# Properties predicted by machine learning for materials that may not exist (not first-principles results)

With ML-r²SCAN, we obtain for Be₂Cl₆HgMo₃O₁₂ [I4̄, #82] an E_form of -1.66 eV per atom.

With an ML model of a dielectric-dependent hybrid with spin–orbit coupling, we obtain for a BaZrₓTi₁₋ₓO₃ (x = 0.25)/YScO₃ heterostructure, (001) orientation, at the in-plane lattice constant of KTaO₃ (remark: this method failed a lab check) a band offset CBM(YScO₃) − CBM(BaZr₀.₂₅Ti₀.₇₅O₃) of 3.19 eV.

Calculations on amorphous Ni78Al22 oxide with ML-r2SCAN+rVV10 (remark: a learned potential made the glass) yield a volumetric mass density of 4.99 g cm⁻³.

With ML-r²SCAN, we obtain for Hf2RuPdAs2 [I-42d] (remark: without LO-TO splitting) a highest Γ-point phonon frequency of 241 cm-1.

With ML-r²SCAN, we obtain for BaCa₂Ge₂N₆Sr₂ [C2/c, #15] a G-modulus of 41.9 GPa.

With ML-r²SCAN, we obtain for Rh₉TiY₂ [P4/mmm, #123] a predicted energy band gap of 0.00 eV.

With ML-r2SCAN+rVV10 on a learned potential's paths, we obtain for migration of the Co vacancy in Ba₂Co₃ [Immm, #71] (path: the easiest) a diffusion barrier of 0.98 eV.

Calculations on a La₂S₄Sn(001) slab [Pnma, #62] with ML-r²SCAN yield a VBM depth below vacuum of 5.38 eV.

Calculations on Sb₄SrZr [Pm, #6] with ML-r2SCAN+rVV10 yield a G-modulus of 30.0 GPa.

Calculations on TaN (101̄0) [P6̄2m] deposited on ZnGeAs₂ (110) with ML-r2SCAN+rVV10 with HSE06 band edges (remark: this method failed a lab check) yield a barrier height Φ_Bn of 0.55 eV.

Calculations on Pt2Al2Si [P-3m1] with ML-r2SCAN, from the Fermi surface yield a mean plasma energy ħω_p of 5.55 eV.

Calculations on a Ge₂Ni₂O₉Sc₂(011̄2) slab [P3̄c1, #165] with ML-r²SCAN yield a VBM depth below vacuum of 5.67 eV.